Estimates, from a fitted model

For each compound: ML-estimated c-axis lattice constant [ångströms]; ML-estimated enthalpy of formation [eV/atom]; ML-estimated shear modulus [GPa]
BaPd5Se (#123) is 7.2, -0.55, 36.9
Tl2CdPbS4 (#121) is 7.8, -0.41, 14.5
BiCuSbO (#129) is 11.6, -0.53, 19.4
SmBi2S4Cl (#123) is 13.3, -1.13, 26.2
Cs2SBr6 (P4/mnc) is 10.1, -1.01, 6.9
Yb2O2SiN2 (P-3m1) is 7.8, -2.61, 75
CsLiMnS2 (I4/mmm) is 11.9, -1.38, 17.8
Sr5Y8Co4O21 (#87) is 7.0, -3.14, 67
AlCd2AgSe4 (#121) is 11.0, -0.70, 16.9
Cs6InO4Cl (#186) is 9.5, -1.62, 9.3
CrAs0.3Sb0.7 (#194) is 6.8, -0.12, 59
GdGa1.6In0.4 (#191) is 5.2, -0.66, 46.6
K2PbF6 (#136) is 5.6, -2.57, 10.7
DyTa4Co (#191) is 5.3, -0.09, 58
GeBa2O4 (#114) is 11.6, -2.82, 34.4
EuAsS4 (#141) is 9.2, -0.93, 15.5
Ba(FeSi)2 (I4/mmm) is 11.9, -0.36, 47.5
Ta2InC (#194) is 14.5, -0.44, 101
Sr2Co0.56Nb0.44O4 (I4/mmm) is 15.6, -2.85, 64
Lu2B5F21 (P41212) is 11.7, -3.48, 16.0
Mn2.88Fe0.06Si (#194) is 6.2, -0.27, 77
Sm2Ga9Ge2Rh (#129) is 13.1, -0.50, 40.1
NaSr4Al2B8I3O18 (#102) is 7.5, -2.83, 32.8
BaSe2H8C2N2O4 (P3221) is 8.1, -0.90, 8.2
Zr5Al0.2Ga0.8Sn3 (P63/mcm) is 5.9, -0.75, 71
Ce(PFe)2 (#139) is 9.8, -0.99, 73
LuOs2Ge2 (#139) is 9.4, -0.42, 61
VCuSi3 (#194) is 11.1, -0.28, 89
Fe10GeP3 (#164) is 4.07, -0.33, 70
Sb2Se0.3Te2.7 (#166) is 36.5, -0.13, 19.0
PrSbSe2O (P4/nmm) is 13.0, -1.73, 27.4
HfReSb (#189) is 4.23, -0.46, 78